Crystal	Space group	Case	Functional	Valence band maximum below the vacuum level [eV]
ScAlAs2	P-4m2	(112) surface	ML-r2SCAN	5.26